formula, space group, method, result
Hf1 Li2 Mo1 O6, R3, "ML-r²SCAN, quasi-harmonic to first order", mean linear thermal expansion coefficient at room temperature from r2SCAN 13 ×10⁻⁶ K⁻¹
B6 Lu2 Ru1, Pbam, ML-DFT-r2SCAN, incompressibility 222 GPa